In place of calculations or measurements, all entries below give a machine-learned model's estimate of what the named method would yield. Some random noise has been added.

If you need the pair dissociation energy (energy needed to split the neutral pair into isolated neutral defects) for the 1NN complex of one P atom in place of a host O atom with an interstitial Ru atom in anatase TiO2, ML-HSE06 gives 2.59 eV.
When the Fe-on-Si substitution directly beside an interstitial N atom in SiGe (F-43m) (remark: all defects neutral) is treated with ML-HSE06, the pair binding energy is 1.7 eV.
For the interface segregation energy (referenced to the dopant inside the semiconductor, negative if the best interface site attracts it) for C occupying one Si site sitting between the Al (fcc) film and the Si(111) surface (remark: an idealized interface), the ML-r2SCAN value is -0.4 eV.
Turning to an overlayer of Mo(110) on Sr-ended orthorhombic perovskite-type SrZrO3(101) with O impurities at 8.9e14 cm⁻² at the buried interface (remark: this method failed a lab check: a work of adhesion's change between two substrates), the ML-r2SCAN+rVV10 film-substrate work of separation (including relaxation, with the impurity remaining on the surface where it is more stable) amounts to 1.5 J/m².
The table lists the ML-HSE06 pair binding energy for the H-on-O substitution next to a single O interstitial in rutile GeO2 (remark: all defects neutral) as about 5.14 eV.
Using ML-r2SCAN, we find that the bulk-to-interface transfer energy (dopant energy at the best interface site minus that in the semiconductor) for the amorphous SiO1.22N0.52/Si(001) heterointerface hosting one Zn atom in place of a host Si atom (remark: an idealized interface; a learned potential made the glass) is -0.20 eV.
Here the interstitial trapping energy (energy before capture minus energy after, neutral charge states throughout) for an interstitial Cr atom attached to the vacancy-centred Se4V cluster in Ge (Fd-3m) is given by ML-HSE06 as 1.59 eV.
Note on Au(111) on C40-type TaSi2(10-11) with 4.5 atoms of S per square nanometre between them (remark: this method has passed no lab check, and failed one on pairs that react): impurity-modified work of separation with ML-r2SCAN+rVV10 is 0.84 J/m2.
System: the amorphous Al2Hf2O7/Si(001) interface with Hf at an interstitial site (remark: an idealized interface; a learned potential made the glass); functional: ML-r2SCAN; interfacial dopant segregation energy: about -1.67 eV.
We consider As substituting for N and an empty Si lattice site in adjacent positions in the Si2N2O lattice, for which the ML-HSE06 neutral-pair binding energy (positive when the pair is more stable than its separate neutral parts) is about 7.4 eV.
We consider the NiAl(110)/Y-ended aluminium diboride-type YB2(11-21) boundary decorated with Cl at a coverage of 0.17 ML (remark: not checked against measurements), for which the ML-r2SCAN relaxed work of separation is 0.6 J/m².
Using ML-r2SCAN, we find that the segregation energy (dopant energy at the best interface site minus that inside the semiconductor) for the Mg-on-Si substitution at the interface that Si(001) forms with Sr (remark: an idealized interface) is -2.54 eV.
For the Au(001)-on-CrB-type TaB(101) interface carrying 7.6 O atoms per square nanometre (remark: not checked against measurements), we find the ML-r2SCAN relaxed work of separation (cost per unit area of detaching the film, with the impurity on the more favourable face) to be 0.5 J/m².
In the ML-HSE06 description of an interstitial Nb atom and one Br atom in place of a host Si atom side by side in SiGe, the binding energy (neutral pair relative to its separate neutral parts, positive if bound) is 1.9 eV.
